Machine-learning estimates (not first-principles results):

With ML-r²SCAN+rVV10, we obtain for CsCaBr3 (P4/mbm) an electron effective mass m* of 0.41 mₑ.

With ML-r2SCAN, we obtain for YInAg48S26 (Cm) an electron effective mass m* of 0.32 mₑ.